Surrogate-model predictions for real and hypothetical materials (not first-principles results)

ML-HSE06+SOC gives the Si0.5625Ge0.4375/Si0.5Ge0.5 heterojunction (substrate: Si0.875Ge0.125(001)) (remark: this method failed a lab check) a conduction-band offset (second layer minus the first layer) of 0.03 eV.